According to ML-DFT (r2SCAN), CuSO4 (space group Pm) has a r2SCAN electronic dielectric constant of 3.47. According to ML-r2SCAN and r2SCAN+rVV10, the rubidium tungsten sulfide Rb$_{2}$WS$_{4}$ (space group #111) has a clamped-ion dielectric permittivity ε(∞) of 3.85. According to ML-r2SCAN+U and HSE06, the zinc nickel technetium oxide ZnNiTcO$_{4}$ (space group #20) has a clamped-ion dielectric permittivity ε(∞) of 5.22. At the ML-HSE06, on the structure from r2SCAN level, the sodium oxide NaO$_{3}$ (space group #140) shows a clamped-ion dielectric permittivity ε(∞) of 2.24. According to ML-r2SCAN+U and HSE06, the iron vanadium oxide Fe$_{2}$V$_{2}$O$_{7}$ (space group #15) has a clamped-ion dielectric permittivity ε(∞) of 4.77. According to ML-DFT (r2SCAN), the scandium vanadium oxide ScV$_{2}$O$_{6}$ (space group #14) has a r2SCAN electronic dielectric constant of 7.00. According to ML-DFT (r2SCAN), NiAgLiSiO$_{4}$ (space group #7) has a r2SCAN electronic dielectric constant of 3.73. According to ML-DFT (r2SCAN), Al$_{13}$AsP$_{10}$S$_{3}$ (space group #143) has a r2SCAN electronic dielectric constant of 6.76. According to ML-DFT (r2SCAN), CdNa$_{2}$BaH$_{2}$O$_{4}$ (space group #24) has a clamped-ion dielectric permittivity ε(∞) of 3.12. According to ML-r2SCAN+U and PBEsol+U, the lanthanum cobalt platinum oxide La$_{2}$CoPtO$_{6}$ (space group #148) has a clamped-ion dielectric permittivity ε(∞) of 7.14. At the ML-DFT (r2SCAN) level, Sn4SeS3 (space group P-4m2) shows a r2SCAN electronic dielectric constant of 14.6. According to ML-DFT (r2SCAN), ordered K$_{1.2}$Li$_{0.8}$BaCdH$_{6}$ (space group #160) has a r2SCAN electronic dielectric constant of 3.64. At the ML-hybrid DFT (HSE06) level, LuCr$_{3}$B$_{4}$O$_{12}$ (space group #155) shows a clamped-ion dielectric permittivity ε(∞) of 3.72. According to ML-DFT (r2SCAN), Ca2PrTaN4 (space group Pmn21) has a clamped-ion dielectric permittivity ε(∞) of 5.38. At the ML-r2SCANh level, Ti$_{2}$ON$_{2}$ (space group #2) shows a clamped-ion dielectric permittivity ε(∞) of 9.1. According to ML-DFT (r2SCAN), Rb4BiBO6 (space group P63/mmc) has a clamped-ion dielectric permittivity ε(∞) of 3.08. According to ML-DFT (r2SCAN), InAs$_{6}$N$_{11}$ (space group #12) has a r2SCAN electronic dielectric constant of 5.96. At the ML-DFT (r2SCAN) level, the strontium lead selenide SrPbSe$_{2}$ (space group #123) shows a r2SCAN electronic dielectric constant of 10.2. According to ML-hybrid DFT (HSE06), Ti$_{3}$SiS$_{8}$ (space group #10) has a clamped-ion dielectric permittivity ε(∞) of 9.8. At the ML-DFT (r2SCAN) level, LiCs$_{2}$SbSe$_{4}$ (space group #70) shows a r2SCAN electronic dielectric constant of 4.02. According to ML-hybrid DFT (HSE06), CoFe$_{8}$Ge$_{2}$O$_{18}$ (space group #164) has a clamped-ion dielectric permittivity ε(∞) of 5.32. According to ML-hybrid DFT (HSE06), Sr2As2O7 (space group C2/m) has a clamped-ion dielectric permittivity ε(∞) of 2.68. At the ML-DFT (r2SCAN) level, ScCrTeO6 (space group P321) shows a clamped-ion dielectric permittivity ε(∞) of 4.52. According to ML-HSE06, on the structure from r2SCAN+U, Zr$_{5}$Cr$_{4}$GeO$_{18}$ (space group #19) has a clamped-ion dielectric permittivity ε(∞) of 4.63. At the ML-r2SCAN+U and HSE06 level, V$_{3}$O$_{4}$F$_{2}$ (space group #7) shows a clamped-ion dielectric permittivity ε(∞) of 5.91. According to ML-r2SCAN and r2SCAN+rVV10, Y$_{3}$NS$_{3}$ (space group #14) has a clamped-ion dielectric permittivity ε(∞) of 6.18. According to ML-r2SCANh, the lithium magnesium zirconium nitride Li$_{2}$MgZr$_{2}$N$_{4}$ (space group #166) has a clamped-ion dielectric permittivity ε(∞) of 6.61. According to ML-hybrid DFT (HSE06), the lead yttrium indium bromide PbYInBr$_{6}$ (space group #163) has a clamped-ion dielectric permittivity ε(∞) of 3.90. According to ML-hybrid DFT (HSE06), double perovskite TaDySr$_{2}$O$_{6}$ has a clamped-ion dielectric permittivity ε(∞) of 3.86. According to ML-r2SCAN and r2SCAN+rVV10, GaSbO$_{4}$ (space group #109) has a clamped-ion dielectric permittivity ε(∞) of 4.10. At the ML-hybrid DFT (HSE06) level, MoPo2O7 (space group Pm-3) shows a clamped-ion dielectric permittivity ε(∞) of 4.95. At the ML-r2SCAN+rVV10 and HSE06 level, RbTl2UBr6 (space group R3) shows a clamped-ion dielectric permittivity ε(∞) of 3.36.